Neural-network predictions for materials that may not exist (not first-principles results)

We ran ML-HSE06 hybrid DFT on Cu2InBSe4 [#82] and found that its predicted band-gap energy is 1.73 eV.

We ran ML-HSE06 hybrid DFT on Tl2MnAs4Se6P2 [#8] and found that its predicted band-gap energy is 1.66 eV.